# Estimates from a network trained on simulations for real and hypothetical materials (not simulated directly)

ML-r²SCAN+rVV10 run on CaLa8InSe8 (Pm) finished: vibrational free energy (100 K) = 15.7 meV/atom
ML-r2SCAN meta-GGA run on TiCoIrSi (I-4m2) finished: longitudinal sound speed = 5.96 km/s
ML-r²SCAN+U shifted to the HSE06 gap run on Cu5Cr2O2(PO4)4 (C2) finished: onset of direct absorption at 10 per μm = 3.20 eV
ML-r²SCAN with spin–orbit coupling run on Tl₂HgAuCl₆ (thallium mercury gold chloride) (C2/m, no. 12) finished: conduction spin splitting = 0.0 meV
ML-r2SCAN meta-GGA run on V₃Pt₄Sr₈ intermetallic (Pm-3m, no. 221) finished: reflectance (450 nm) = 38.6 %
ML-r2SCAN meta-GGA run on Mg₃Ti₃PdO₄ (magnesium titanium palladium oxide) (I4/mmm, no. 139) finished: least unscreened plasma energy over polarisations = 0.60 eV
ML-r2SCAN meta-GGA run on SrMg₃Si₂ (strontium magnesium silicide) (C2/m, no. 12) finished: cohesive energy with spin-orbit coupling = 2.95 eV/atom
ML-r²SCAN+rVV10 run on C₁₂H₁₄O₂ (P-1, no. 2) finished: formation energy with spin-orbit coupling = -0.18 eV/atom
ML-r²SCANh run on NaMgTa₃N₆ (sodium magnesium tantalum nitride) (C2/m, no. 12) finished: predicted band gap with spin-orbit coupling = 2.11 eV
ML-DD-r²SCANH with spin-orbit coupling run on NaLiCuGeBSe₅ (P-1, no. 2) finished: excess of the least direct gap over the band gap by DD-r2SCANH = 0.068 eV
ML-HSE06 hybrid DFT run on SnZrO₃ (tin zirconium oxide) (Pbam, no. 55) finished: volume = 14.6 Å³ per atom
ML-r²SCAN+rVV10 run on RaSr2CaSe4 (P2/m) finished: mean sound speed = 2.61 km/s